Estimates, from a fitted model

For each compound: ML-estimated bulk modulus K [GPa]; ML-estimated heat of formation [eV/atom]
CeInZn$_{2}$ = 67 -0.45
MoVTiAl = 160 -0.29
Ba$_{2}$IrIF$_{7}$ = 41.2 -2.86
OsH$_{2}$ = 197 0.13
Cs24Si136 [Fd-3m] = 78 -0.08
Fe2SnH4I4Cl2 = 13.1 -0.47
Fe$_{4}$NiAu$_{5}$ = 151 0.04
TaN$_{0.0495}$C$_{0.9405}$ = 348 -0.74
NaCa$_{3}$(RhO$_{3}$)$_{2}$ = 120 -2.21
rubidium hexabromoplatinate = 13.9 -1.19
Cs$_{2}$Pd(IO$_{3}$)$_{6}$ = 25.3 -0.62
RhSi0.56Ge0.44 = 186 -0.71
Y2SrAl2O7 [I4/mmm] = 176 -3.65
HfTe2O8 [P213] = 105 -1.83
Ir$_{0.4}$Ru$_{0.6}$ = 325 -0.02
CsTaAg$_{24}$Si$_{3}$S$_{21}$ = 41.7 -0.36